Within ML-r2SCAN+rVV10, amorphous (SiO2)0.582(ZnO)0.36(B2O3)0.058 (remark: a learned potential made the glass) is found to have an E_form of -2.5 eV/atom.
Within ML-r²SCAN, Ca4Mg2TiS3O17 (P2_1/c) (at 300 K) is found to have a κL (isotopically pure) of 2.2 W m⁻¹ K⁻¹.